Properties predicted by machine learning for real and hypothetical materials

Task: estimate the ML-r²SCAN result for IrV<sub>2</sub>Nb<sub>7</sub>Ti<sub>3</sub>N<sub>9</sub> in P4/mmm.
Answer: DOS at E<sub>F</sub> 0.42 per eV per atom

Task: estimate the ML-r2SCAN+rVV10 result for BiLa<sub>3</sub>S<sub>6</sub> in Cmc2<sub>1</sub>.
Answer: predicted lowest direct energy gap with spin–orbit effects 1.7 eV

Task: estimate the ML-r²SCAN result for In<sub>3</sub>Ag in P4/mmm.
Answer: VLT (10 nm film) 16 %

Task: estimate the ML-r²SCAN result for Pd<sub>6</sub>Ti<sub>2</sub>Si in R-3m.
Answer: Poisson coefficient 0.39

Task: estimate the ML-r²SCAN result for Ca<sub>3</sub>Ni<sub>5</sub>O<sub>12</sub> in R3.
Answer: magnetic moment per atom 0.00 μ_B/atom

Q: What does ML-r2SCAN + spin-orbit coupling give for HfSi23O48 in C2/m?
A: The spin-orbit-induced spin splitting in the valence band is 0.0 meV.

Task: estimate the ML-r2SCAN shifted to the HSE06 gap result for Ba4N2Se in Cmcm.
Answer: direct absorption onset at α = 1 μm⁻¹ 1.5 eV

Q: What does ML-r²SCAN give for RbAcMo2O8 in P4/nnc?
A: The phonon band center is 345 1/cm.

Task: estimate the ML-r²SCAN result for TiAl<sub>6</sub>NiO<sub>12</sub> in C2/c.
Answer: ZPE 87 meV atom⁻¹

Task: estimate the ML-r²SCAN result for Ir<sub>4</sub>MgCa in Pm.
Answer: interband ε<sub>2</sub> at 0.5 eV 67

Q: What does ML-r2SCAN+rVV10 give for InTl<sub>2</sub>NaI<sub>4</sub> in P2/m?
A: The volume is 40 Å3/atom.

Q: What does ML-r2SCAN+U give for Ca<sub>16</sub>P<sub>15</sub>MoO<sub>48</sub> in P-1?
A: The E-modulus is 99 GPa.

Task: estimate the ML-r²SCAN result for wurtzite-stannite SnHgAg<sub>2</sub>S<sub>4</sub>.
Answer: atomisation energy per atom 2.9 eV/atom

Q: What does ML-r2SCAN+rVV10 give for the (20-1) SnCu<sub>3</sub>O<sub>5</sub> surface in Cm?
A: The direction-averaged surface stress (tensile positive) is 0.6 N/m.

Task: estimate the ML-r²SCAN result for Hf8Al11Ga11Ge2 in Amm2.
Answer: minimum principal-axis bare plasma energy ħω_p,min 3.1 eV

Q: What does ML-r2SCAN + spin-orbit coupling give for PS2 in P21?
A: The conduction-band spin splitting Δ<sub>c</sub> is 1 meV.